Estimates from a network trained on simulations for possibly hypothetical materials.

ML-r²SCAN predicts that monoclinic FeMo$_4$Ni$_8$ [C2/m] has a plasma energy of 2.73 eV.

ML-r²SCAN gives the orthorhombic SnHg$_2$Pd$_6$(110) surface [Cmmm] a work function of 4.61 eV.

an ML model of the study of adsorption in HSE06 (starting from r2SCAN's structures) predicts that the triclinic ZrMgBi$_2$O$_6$(011) surface [P1] has a NH$_3$ adsorption energy (HSE06) of -0.93 eV.

ML-r2SCAN+rVV10 gives P and Te on each other's sites in P2Te3 [P21/c] (charge: 0) a close anti-site pair energy of 0.75 eV.